Calculated results with some random noise added

Q: What does approximate HSE06 give for barium substituting for hafnium paired with titanium at a hafnium site in monoclinic HfO2?
A: The Fermi-level-dependent binding energy at mid-gap is 0.74 eV.

Task: estimate the approximate HSE06 result for a complex of the O vacancy and a vacant O site in anatase (TiO2).
Answer: neutral binding energy -0.47 eV

Q: What does approximate HSE06 give for the 1NN complex of the Zn_Ga substitutional defect with Ca occupying one Ga site in β-Ga2O3 [C2/m] (remark: the host may rearrange around Ca_Ga–Zn_Ga(+1))?
A: The fixed-charge binding energy for Ca_Ga(0) + Zn_Ga(+1) → Ca_Ga–Zn_Ga(+1) is 0.61 eV.

Q: What does approximate HSE06 give for Na on Cd's site next to interstitial H in zinc-blende CdTe?
A: The energy lowering upon pairing, Na_Cd(-1) + H_i(+1) → Na_Cd–H_i(0) is 0.74 eV.

Task: estimate the approximate HSE06 result for a single Ti atom replacing Al adjacent to substitutional Hf on the Al site in wurtzite AlN [P63mc].
Answer: binding energy for Hf_Al(+1) + Ti_Al(0) → Hf_Al–Ti_Al(+1) 0.32 eV

Q: What does approximate HSE06 give for a nearest-neighbor pair of F on the O site and a F_O substitution in α-Al2O3?
A: The binding energy for all-neutral constituents is 2.86 eV.

Q: What does approximate HSE06 give for F at an O site next to a Zr vacancy in m-ZrO2 (remark: the host may rearrange around F_O–v_Zr(0); F_O–v_Zr can rearrange into a lower defect; the host may rearrange around v_Zr(0); v_Zr can rearrange into a lower defect)?
A: The neutral-state association energy is 3.75 eV.

Q: What does approximate HSE06 give for the V_O-V_O complex in rutile GeO2 [P42/mnm]?
A: The fixed-charge binding energy (q = +1) is 1.51 eV.

Task: estimate the approximate HSE06 result for substitutional N on the O site and Y occupying one Zr site side by side in Hf0.5Zr0.5O2 in hafnia's polar orthorhombic form, with Hf and Zr in alternate (001) planes.
Answer: complex binding energy, N_O(+3) + Y_Zr(-1) → N_O–Y_Zr(+2) 0.48 eV

Q: What does approximate HSE06 give for a C interstitial paired with an extra, interstitial C atom in 4H-SiC [P63mc]?
A: The binding energy (positive if they attract) (Fermi level at mid-gap) is 5.38 eV.

Q: What does approximate HSE06 give for Al at a site normally held by Si as a nearest neighbour of an interstitial Co atom in diamond cubic Si [Fd-3m]?
A: The Fermi-level-dependent binding energy at the conduction band's bottom is 0.7 eV.

Q: What does approximate HSE06 give for a complex of a N_O substitution and a Ti_In substitution in bixbyite In2O3 (remark: N_O–Ti_In(+5) may not be converged; N_O(+5) may not be converged)?
A: The complex binding energy with E_F at the host's own trapped hole's level is -1.07 eV.